Learned estimates of DFT results for possibly hypothetical materials (not first-principles results).

We ran ML-r2SCAN on Ir7ScSr2P3 (space group I-4m2) and found that its B is 183 GPa.